Surrogate-model predictions

Co2MnGa(100) (Fm-3m)/Ni(111) (Fm-3m) interface by ML-estimated r²SCAN+rVV10 -> interfacial work of separation 4.83 J/m^2
SrAgP(0001) (P6_3/mmc)/SrZn2As2(0001) (P-3m1) interface by ML-estimated r²SCAN+rVV10 -> interfacial work of separation 1.16 J/m^2
VB2(10-12) (P6/mmm)/Ba2ZnN2(001) (I4/mmm) interface by ML-estimated r²SCAN+rVV10 (remark: this method failed a lab check: work of separation) -> interfacial work of separation 1.78 J/m^2
Ti3B4(001) (Immm)/Ti4O5(100) (I4/m) interface by ML-estimated r²SCAN+rVV10 -> interfacial work of separation 2.58 J/m^2
ZrSiSe(001) (P4/nmm)/MoO2(100) (P4_2/mnm) interface by ML-estimated r²SCAN+rVV10 -> interfacial work of separation 0.3 J/m^2
FeAl3Si2(001) (Pbcn)/YbIn(100) (Pm-3m) interface by ML-estimated r²SCAN+rVV10 -> interfacial work of separation 2.38 J/m^2
LaRu2(111) (Fd-3m)/Y2MoO6(110) (C2/c) interface by ML-estimated r²SCAN+rVV10 (remark: this method failed a lab check: work of separation) -> interfacial work of separation 1.88 J/m^2
PdF4(010) (Fdd2)/Hf2N2S(01-11) (P-3m1) interface by ML-estimated r²SCAN+rVV10 -> interfacial work of separation 2.08 J/m^2
RuO2(101) (P4_2/mnm)/AuSn(10-10) (P6_3/mmc) interface by ML-estimated r²SCAN+rVV10 -> interfacial work of separation 1.38 J/m^2
BaAgSb(10-10) (P6_3/mmc)/CsCuO(100) (Cmcm) interface by ML-estimated r²SCAN+rVV10 -> interfacial work of separation 0.68 J/m^2
Ti2InN(0001) (P6_3/mmc)/BaH2(001) (Pnma) interface by ML-estimated r²SCAN+rVV10 (remark: this method failed a lab check: work of separation) -> interfacial work of separation 1.53 J/m^2
HfRu(100) (Pm-3m)/Ga2Te5(101) (I4/m) interface by ML-estimated r²SCAN+rVV10 (remark: this method failed a lab check: work of separation) -> interfacial work of separation 2.96 J/m^2
Y2BiO2(101) (I4/mmm)/MnPd(110) (P4/mmm) interface by ML-estimated r²SCAN+rVV10 -> interfacial work of separation 1.61 J/m^2
La(111) on ZrSiO4(101) (zircon structure) by ML-estimated r²SCAN+rVV10 (remark: this method failed a lab check: a work of adhesion's change between two substrates) -> interfacial work of separation 1.85 J/m^2
NaO(10-10) (P-62m)/CuI(11-20) (P6_3mc) interface by ML-estimated r²SCAN+rVV10 -> interfacial work of separation 0.68 J/m^2
NiAs(10-10) (P6_3/mmc)/ScNiSb(110) (F-43m) interface by ML-estimated r²SCAN+rVV10 (remark: this method failed a lab check: work of separation) -> interfacial work of separation 1.93 J/m^2